Crystal  Symmetry  System  Method  Ionization energy [eV]
CaSnAs2  #122  (001) face  ML-r2SCAN meta-GGA  4.86